Approximate values from a learned model for real and hypothetical materials (not calculations)

| formula | symmetry | functional | result |
|---|---|---|---|
| Mn2Ni12P7 | P-6 | ML-r²SCAN | average speed of sound 3.34 km s⁻¹ |
| CaLaNi4Si2 | P-6m2 | ML-r²SCAN | interband ε_2 at 0.5 eV 22.0 |